Values estimated by a neural network for possibly hypothetical materials.

* GaInTlI3 (space group P21/m): ML-r2SCAN+rVV10 hole mass 0.57 m_e
* film of CaPtF6(01-12) [R-3] on SrUO4(01-12) [R-3m]: ML-r2SCAN+rVV10 (remark: this method failed a lab check) work of separation 0.79 J/m²
* half-Heusler PtTbSb, Zr_Sb: ML-r2SCAN with HSE06 band edges (remark: further charges may be stable; 4f levels left out) transition level above valence band (0/-1) 0.12 eV
* WPd7Se16 (space group C222): ML-r2SCAN+rVV10 formation energy -0.26 eV per atom